Machine-learned estimates follow: all values approximate what the named method would give, and none is a calculation or measurement. Some random noise has been added.

Using surrogate HSE06, we find that the binding energy (neutral pair relative to its separate neutral parts, positive if bound) for the Na_i defect captured by the Ge vacancy in SiGe, ordered as zinc blende (the real alloy is random) is about 1.0 eV.
The surrogate HSE06 functional places the pair binding energy for the 1NN complex of interstitial Ag with the Mo interstitial in germanium (remark: all defects neutral) at 0.1 eV.
The surrogate HSE06 prediction for the pair binding energy (energy of the isolated neutral defects minus that of the neutral pair) of a complex of the vanadium interstitial and an extra Pd atom between lattice sites at nearest-neighbour separation in SiGe is 1.6 eV.
Turning to the YGe/Si(111) interface with Te substituting for Si (remark: an idealized interface), the surrogate r2SCAN solute segregation energy (energy with the dopant at its preferred interface site less that with it in the semiconductor) amounts to -1.6 eV.
For the work of separation (relaxed, with the impurity staying on whichever surface gives the lower energy) for the Cr(110)/N-ended tungsten carbide-type TaN(0001) boundary decorated with S impurities at 3.4e14 cm⁻² (remark: this method has passed no lab check, and failed one on pairs that react), the surrogate r2SCAN+rVV10 value is 2.3 J/m2.
